These notes report only estimates from a machine-learned model of what the named methods would give, not calculations or measurements. Some random noise has been added.

Checked the ML-predicted r²SCAN+rVV10 interfacial work of separation for the Be(0001)/B-terminated aluminium diboride-structured NbB₂(0001) boundary decorated with F at a dose of 6.9e14 cm^-2 (remark: this method has passed no lab check, and failed one on pairs that react) and got 2.8 J m-2.
The relaxed adhesion energy (work per area to split the interface, minimized over which surface keeps the impurity) obtained with ML-predicted r2SCAN for Li(110) bonded to anti-CdI2-structured Ta₂C(0001) with 7.4 atoms/nm² of C in between (remark: not checked against measurements) is 3.0 J m-2.
The entry for the Ru(0001)/baryte-structured BaSO₄(100) boundary decorated with Mg at a coverage of 0.83 ML (remark: not checked against measurements) records the ML-predicted r2SCAN interfacial work of separation (both surfaces relaxed, impurity retained by the one that binds it more strongly) as 0.60 J m-2.
Next is an interface holding S at a dose of 6.2e14 cm^-2 between Na(110) and rhombohedral perovskite-structured LaAlO₃(112̄0) (remark: not checked against measurements), where ML-predicted r2SCAN puts the relaxed separation work (lower of the values for leaving the impurity on the film or on the substrate) at 1.03 J m-2.
In the ML-predicted r2SCAN description of CuZn(110) bonded to HfO₂(111) (baddeleyite type) with 12.3 atoms of O per square nanometre in between (remark: not checked against measurements), the relaxed separation work (lower of the values for leaving the impurity on the film or on the substrate) is about 1.6 J m-2.
Result for CuZn(110) bonded to Zr-terminated 211 MAX-structured Zr₂SnC(0001) with 9.2 Zr atoms per square nanometre in between (remark: this method has passed no lab check, and failed one on pairs that react), ML-predicted r²SCAN+rVV10 level, relaxed work of separation (impurity left on the energetically preferred surface): about 3.5 J m-2.
Note that the ML-predicted r²SCAN+rVV10 work of adhesion (energy per area to part the interface into relaxed surfaces, leaving the impurity where the energy is lower) for a layer of NiAl(110) on a substrate of Y-terminated aluminium diboride-structured YB₂(112̄1) with 9.1e14 atoms/cm² of Zr sandwiched between them (remark: this method has passed no lab check, and failed one on pairs that react) is 2.9 J m-2.
